Estimated by a model fitted to DFT

When He hopping between interstitial positions in zinc-blende CdTe in F4̄3m, cubic (charge state 0) is calculated with estimated r²SCAN, the migration barrier is 0.56 eV.

We ran surrogate r²SCAN on Sb hopping between interstitial positions in zircon-type ZrSiO₄ in I4₁/amd, tetragonal (charge state -1) and found that its migration barrier is 0.5 eV.